Q: What does ML-r²SCAN+rVV10 give for the rutile-structured IrO₂(100)/CuPd(110) interface (remark: this method failed a lab check)?
A: The ideal work of separation is 2.4 J m-2.

Q: What does ML-r²SCAN+rVV10 give for Tl(0001) on RuO2(110) (rutile structure) (remark: this method failed a lab check)?
A: The ideal work of separation is 1.5 J m-2.

Task: estimate the ML-r²SCAN+rVV10 result for the wurtzite-structured GaN(112̄0)/Co(0001) interface (remark: this method failed a lab check).
Answer: ideal work of separation 2.2 J m-2

Q: What does ML-r²SCAN+rVV10 give for the CrB-structured TaB(101)/Cu₃Au(111) interface (remark: this method failed a lab check)?
A: The ideal work of separation is 3.4 J m-2.